CaP2Sr (space group P-62m, #189), S(P) defect, in the growth that favours it most | ML-r2SCAN+rVV10 with HSE06 band edges (remark: further charges may be stable) | formation energy with Fermi level in mid gap 1.30 eV
Ba2OSiSr (space group Pnma, #62), V(Sr) defect | ML-DFT-HSE06 (remark: further charges may be stable) | transition level above valence band (0/-1) 0.01 eV